Task: estimate the ML-r2SCAN meta-GGA result for LiAg$_{2}$B$_{5}$AsPO$_{14}$ (P2$_{1}$).
Answer: electron DOS mass m$_{de}$ 0.87 m0

Q: What does ML-r²SCAN+U+rVV10 give for Cs$_{2}$Mn$_{3}$Cl$_{8}$ (C2/m)?
A: The electron DOS mass m$_{de}$ is 0.93 m0.

Q: What does ML-r²SCAN+rVV10 give for SrCa$_{2}$TaHg$_{3}$Te$_{8}$ (P$\bar{4}$3m)?
A: The electron DOS mass m$_{de}$ is 0.92 m0.

Task: estimate the ML-r²SCAN+rVV10 result for C$_{13}$H$_{11}$Cl$_{2}$AsS$_{4}$ (P$\bar{1}$).
Answer: electron DOS mass m$_{de}$ 3.9 m0

Task: estimate the ML-r²SCAN+U+rVV10 result for CoGe2F6 (C2/c).
Answer: electron DOS mass m$_{de}$ 11.7 m0

Q: What does ML-r²SCAN+rVV10 give for Cd$_{2}$(Mn$_{4}$O$_{4}$)(OH)$_{2}$ (Pbca)?
A: The electron DOS mass m$_{de}$ is 0.38 m0.

Task: estimate the ML-r2SCAN meta-GGA result for tetragonal Cs3RbLi4S4 (P42/mcm, No. 132).
Answer: electron DOS mass m$_{de}$ 0.55 m0

Task: estimate the ML-r2SCAN meta-GGA result for K$_{3}$Ca$_{3}$Mg$_{2}$Cr$_{2}$H$_{19}$ (P2/m).
Answer: electron DOS mass m$_{de}$ 2.11 m0

Task: estimate the ML-r²SCAN+rVV10 result for Y$_{6}$NiBr$_{10}$ (P$\bar{1}$).
Answer: electron DOS mass m$_{de}$ 2.49 m0

Q: What does ML-r²SCAN+rVV10 give for GeSb2S4 (R-3m)?
A: The electron DOS mass m$_{de}$ is 0.47 m0.

Task: estimate the ML-r²SCAN+rVV10 result for C$_{12}$H$_{12}$N$_{10}$NiO$_{4}$Se$_{2}$ (P$\bar{1}$).
Answer: electron DOS mass m$_{de}$ 8.1 m0

Task: estimate the ML-r²SCAN+rVV10 result for Rb$_{3}$TaSe$_{4}$ (Pnma).
Answer: electron DOS mass m$_{de}$ 2.7 m0

Q: What does ML-r²SCAN+rVV10 give for C6H4CdNO5As (P21/c)?
A: The electron DOS mass m$_{de}$ is 6.3 m0.

Q: What does ML-r²SCAN+rVV10 give for KRbCl$_{6}$ (P2/m)?
A: The electron DOS mass m$_{de}$ is 5.7 m0.

Task: estimate the ML-r²SCAN+rVV10 result for Cs$_{2}$SiSe$_{4}$ (C2/m).
Answer: electron DOS mass m$_{de}$ 2.8 m0

Task: estimate the ML-r2SCAN meta-GGA result for YVO4 (P4/nbm).
Answer: electron DOS mass m$_{de}$ 1.71 m0

Task: estimate the ML-r²SCAN+U result for Mn$_{4}$Fe$_{10}$O$_{21}$ (C2/c).
Answer: electron DOS mass m$_{de}$ 5.8 m0

Task: estimate the ML-r²SCAN+U result for NaBaAlWO$_{6}$ (P6$_{3}$mc).
Answer: electron DOS mass m$_{de}$ 1.81 m0

Q: What does ML-r²SCAN+rVV10 give for Cs$_{3}$AuO$_{2}$ (P2$_{1}$/c)?
A: The electron DOS mass m$_{de}$ is 1.24 m0.

Q: What does ML-r2SCAN meta-GGA give for ZrTi$_{3}$Ge$_{2}$O$_{12}$ (P2$_{1}$2$_{1}$2)?
A: The electron DOS mass m$_{de}$ is 3.8 m0.

Task: estimate the ML-r2SCAN meta-GGA result for Na$_{10}$O$_{3}$Br$_{4}$ (I4/mmm).
Answer: electron DOS mass m$_{de}$ 0.36 m0

Task: estimate the ML-r²SCAN+U result for MnGe2Te2PdO12 (P3).
Answer: electron DOS mass m$_{de}$ 6.0 m0

Q: What does ML-r2SCAN meta-GGA give for Sr$_{10}$Sc$_{6}$CdO$_{20}$ (C2/m)?
A: The electron DOS mass m$_{de}$ is 1.00 m0.

Task: estimate the ML-r²SCAN+rVV10 result for Ba$_{2}$OClF (Cmme).
Answer: electron DOS mass m$_{de}$ 0.58 m0

Q: What does ML-r²SCAN+rVV10 give for Sr$_{3}$CaS$_{4}$ (Cmmm)?
A: The electron DOS mass m$_{de}$ is 0.90 m0.

Task: estimate the ML-r²SCAN+rVV10 result for Bi$_{6}$GeSe$_{10}$ (R$\bar{3}$m).
Answer: electron DOS mass m$_{de}$ 0.27 m0

Task: estimate the ML-r²SCAN+rVV10 result for C$_{10}$H$_{9}$ClFe$_{2}$S$_{4}$ (P2$_{1}$).
Answer: electron DOS mass m$_{de}$ 8.5 m0

Q: What does ML-r²SCAN+rVV10 give for Ba$_{5}$Gd$_{2}$Mo$_{3}$SO$_{10}$ (R3m)?
A: The electron DOS mass m$_{de}$ is 2.36 m0.

Q: What does ML-r²SCAN+rVV10 give for Rb$_{3}$CeY$_{3}$Se$_{8}$ (R$\bar{3}$m)?
A: The electron DOS mass m$_{de}$ is 24.6 m0.

Task: estimate the ML-r²SCAN+U+rVV10 result for CaMnIn$_{2}$Br$_{6}$ (R$\bar{3}$).
Answer: electron DOS mass m$_{de}$ 1.12 m0

Q: What does ML-r²SCAN+rVV10 give for ZrHSeI (R3m)?
A: The electron DOS mass m$_{de}$ is 3.5 m0.

Task: estimate the ML-r2SCAN meta-GGA result for FeSbS (P2$_{1}$/c).
Answer: electron DOS mass m$_{de}$ 5.6 m0